At the ML-r2SCAN+rVV10 with HSE06 band edges level, Ru(0001) on Cu2O(111) (cuprite structure) shows an electron barrier of 1.00 eV.
According to ML-r2SCAN+rVV10 with HSE06 band edges, V(110) on top of LaAlO$_{3}$(11$\bar{2}$0) has an electron barrier of 1.08 eV.
According to ML-r2SCAN+rVV10 with HSE06 band edges, Mg(0001) on top of AlPO$_{4}$(10$\bar{1}$2) has an electron barrier of 2.00 eV.
At the ML-r2SCAN+rVV10 with HSE06 band edges level, CuAu(101) on top of 4H-structured SiC(10$\bar{1}$0) shows an electron barrier of 1.83 eV.
According to ML-r2SCAN+rVV10 with HSE06 band edges, Ag(111) on top of YF$_{3}$(010) has an electron barrier of 3.78 eV.
At the ML-r2SCAN+rVV10 with HSE06 band edges level, Mo(110) on top of LaInO$_{3}$(001) shows an electron barrier of 0.83 eV.
According to ML-r2SCAN+rVV10 with HSE06 band edges, Ag(111) on top of K-terminated KMgF$_{3}$(001) has an electron barrier of 5.52 eV.
At the ML-r2SCAN+rVV10 with HSE06 band edges level, Ni(111) on top of NaCl(001) shows an electron barrier of 2.73 eV.
At the ML-r2SCAN+rVV10 with HSE06 band edges level, V(110) on top of Ta$_{2}$O$_{5}$(100) shows an electron barrier of 0.82 eV.
According to ML-r2SCAN+rVV10 with HSE06 band edges, Au(001) on top of NaF(001) has an electron barrier of 4.86 eV.
According to ML-r2SCAN+rVV10 with HSE06 band edges, Pt(001) on SnO2(101) (rutile structure) has an electron barrier of 0.38 eV.
According to ML-r2SCAN+rVV10 with HSE06 band edges, Fe(110) on top of LaOCl(001) has an electron barrier of 1.55 eV.
According to ML-r2SCAN+rVV10 with HSE06 band edges, TiN(001) on top of Li$_{2}$CO$_{3}$(001) has an electron barrier of 2.00 eV.
At the ML-r2SCAN+rVV10 with HSE06 band edges level, Tl(0001) on top of PbWO$_{4}$(101) shows an electron barrier of 1.55 eV.
According to ML-r2SCAN+rVV10 with HSE06 band edges, Ag(111) on BeO(11−20) (wurtzite structure) has an electron barrier of 4.98 eV.
According to ML-r2SCAN+rVV10 with HSE06 band edges, Ni(111) on top of LaInO$_{3}$(010) has an electron barrier of 1.99 eV.